Learned estimates of DFT results for materials that may not exist (not first-principles results):

Formula & Space group & Method & Result \\
\hline
CrPt2Au & P4/mmm & ML-r²SCAN & 450 nm reflectance 60.1 % \\
La₄TiO₂Al & R3̄m, #166 & ML-r²SCAN & stiffness matrix element C33 114 GPa \\